ML estimates for materials that may not exist

When SrWPtO6 [P312] is calculated with ML-DFT-r2SCAN (remark: without LO-TO splitting), the ω_max(Γ) is 766 cm⁻¹.